Neural-network predictions:

compound  symmetry  theory  imaginary dielectric function ε$_2$ (interband only) at 1 eV
Sc$_6$Co$_2$Au  #71  ML-r2SCAN  35.2
Ba$_8$Ca$_4$Sb$_3$As$_6$  #11  ML-r2SCAN+rVV10  1.26
Sc$_3$Pb  #221  ML-r2SCAN  25.5
Sr$_3$CaNi$_4$C$_4$N$_4$  #129  ML-r2SCAN  10.4
Eu$_2$Rh$_3$GeSi$_4$  #107  ML-r2SCAN  44.1
PuHg7  I4/mmm  ML-r2SCAN  51.4
Ni$_2$PdS$_4$  #227  ML-r2SCAN  29.7
Zr$_4$NbRh$_3$  #47  ML-r2SCAN  48.1
MnCo$_3$Cu$_2$Ge$_6$  #38  ML-r2SCAN  28.8
Ca2NiSc3Sb4  P-4m2  ML-r2SCAN  11.3
La$_2$ScBa  #123  ML-r2SCAN  40.3
Hf$_3$Al$_7$  #12  ML-r2SCAN  36.7